Approximate values: calculated results with some random noise added.

If approximate r2SCAN+rVV10 with HSE06 band edges is used for monoclinic Ba3As14 (001)/rock-salt KI (100), the resulting conduction band discontinuity ΔEc (positive if higher in the film) is -3.14 eV.
In approximate r2SCAN+rVV10 with HSE06 band edges, the conduction band discontinuity ΔEc (positive if higher in the film) associated with rhombohedral B6As (01-12)/cubic PbTiO3 (110) is 1.88 eV.
Result for rhombohedral Bi2Te3 (0001)/hexagonal ZnS (0001)A [4H polytype], approximate r2SCAN+rVV10 with HSE06 band edges level, conduction band discontinuity ΔEc (positive if higher in the film): -2.00 eV.
The table lists the approximate r2SCAN+rVV10 with HSE06 band edges conduction band discontinuity ΔEc (positive if higher in the film) for hexagonal MoS2 (0001)/apatite Ca5P3O12F (0001) as -4.33 eV.
The approximate r2SCAN+rVV10 with HSE06 band edges conduction band discontinuity ΔEc (positive if higher in the film) for tetragonal ZnSnAs2 (100)/rhombohedral CuGaO2 (01-12) is -0.28 eV.
Here the conduction band discontinuity ΔEc (positive if higher in the film) for cubic BAs (110)/monoclinic V2O5 (001) is given by approximate r2SCAN+rVV10 with HSE06 band edges as 1.08 eV.
The approximate r2SCAN+rVV10 with HSE06 band edges functional places the conduction band discontinuity ΔEc (positive if higher in the film) for cubic CsBr (110)/fluorite CaF2 (110) at -1.60 eV.
[approximate r2SCAN+rVV10 with HSE06 band edges] The conduction band discontinuity ΔEc (positive if higher in the film) for rhombohedral Sb2Te3 (0001)/scheelite CaWO4 (001) is -2.20 eV.
When I41/a BaMoO4(001) on I4/mmm Sr2ZnN2(001) is treated with approximate r2SCAN+rVV10 with HSE06 band edges, the conduction band discontinuity ΔEc (positive if higher in the film) is about 0.0 eV.
For the conduction band discontinuity ΔEc (positive if higher in the film) of tetragonal TeO2 (110)/monoclinic LuNbO4 (010), approximate r2SCAN+rVV10 with HSE06 band edges yields about 0.0 eV.
For a system consisting of cubic SiC2N4 (110)/β-Ag2MoO4 (110), the approximate r2SCAN+rVV10 with HSE06 band edges conduction band discontinuity ΔEc (positive if higher in the film) is 1.70 eV.
Entry for cubic PbSe (100)/orthorhombic YCuS2 (100): approximate r2SCAN+rVV10 with HSE06 band edges conduction band discontinuity ΔEc (positive if higher in the film) = -1.28 eV.
Note on F-43m YNiSb(100) on P4/nmm LaSF(001): conduction band discontinuity ΔEc (positive if higher in the film) with approximate r2SCAN+rVV10 with HSE06 band edges is about 0.9 eV.
[approximate r2SCAN+rVV10 with HSE06 band edges] The conduction band discontinuity ΔEc (positive if higher in the film) for cubic Dy2O3 (110)/cubic PbS (100) (remark: 4f levels left out) is 2.68 eV.
For rock-salt MgO (100)/orthorhombic Ca2Si (100), the conduction band discontinuity ΔEc (positive if higher in the film) expected from approximate r2SCAN+rVV10 with HSE06 band edges is about 1.74 eV.
Method: approximate r2SCAN+rVV10 with HSE06 band edges; property: conduction band discontinuity ΔEc (positive if higher in the film); structure: cubic BaO (100)/hexagonal WS2 (0001); value: about 2.66 eV.
Within the approximate r2SCAN+rVV10 with HSE06 band edges approximation, the conduction band discontinuity ΔEc (positive if higher in the film) for P21 Te2O5(001) on P42/mnm MgF2(101) takes the value -3.91 eV.
For orthorhombic Si2N2O (110)/TiO2 (101) (I41/amd), we find the approximate r2SCAN+rVV10 with HSE06 band edges conduction band discontinuity ΔEc (positive if higher in the film) to be 4.29 eV.
